formula, symmetry, case, functional, remark, result
rhombohedral Pd₃In₃Sn, R3̄m, -, ML-r²SCAN, -, plasma frequency 5.96 eV
amorphous aluminum lanthanum silicon oxide (Al₀.₄₃La₀.₃₆Si₀.₂₁O₁.₆₀₅), -, -, ML-r²SCAN+rVV10, a learned potential made the glass, formation energy -3.41 eV/atom
trigonal Ag₂HfF₆, P3̄m1, -, ML-r²SCAN and HSE06, -, electronic permittivity 2.53
Rb3Rh2I9, R-3c, -, ML-r²SCAN, -, formation energy -0.93 eV/atom
orthorhombic Dy₄Ru₇Ge₆, Pmmm, -, ML-r²SCAN, without LO-TO splitting, highest zone-center phonon 276 cm-1
orthorhombic Cs₃AuPb₄, Pmmn, -, ML-r²SCAN, -, hole mass 0.48 m_e
tetragonal zinc tin nitride, I4̄2d, tin-site aluminum, ML-r²SCAN+rVV10 with HSE06 band edges, further charges may be stable, transition level above valence band (0/-1) 0.04 eV
bilayer La₂AsBr₂, -, -, ML-r²SCAN+rVV10, this method failed a lab check, work of separation 0.203 J/m²
single-layer PdS₂ on a Ta(100) electrode, -, -, ML-r²SCAN+rVV10, -, unrelaxed work of separation 7.19 J/m²
tetragonal BaIr₂GeP, I4mm, -, ML-r²SCAN, -, formation energy -0.86 eV/atom
monoclinic RuGa₃, C2/c, -, ML-r²SCAN, -, estimated band gap 0.43 eV
monoclinic Th₂Mn₂C₃, C2/m, -, ML-PBEsol, -, shear modulus 84 GPa
hexagonal MgCo₆SbAs₃, P6̄m2, -, ML-r²SCAN, -, bulk modulus 144 GPa
"a-Nb-Ge-Se (26 at.% Ge and 20 at.% Se, balance Nb)", -, -, ML-r²SCAN, a learned potential made the glass, static dielectric constant 18.1
monoclinic HfNiGe₃, P2/m, -, ML-r²SCAN, -, formation energy -0.35 eV/atom
"a-Se-Ta-Te (27 at.% Ta and 15 at.% Te, balance Se)", -, -, ML-r²SCAN, a learned potential made the glass, static dielectric constant 17.9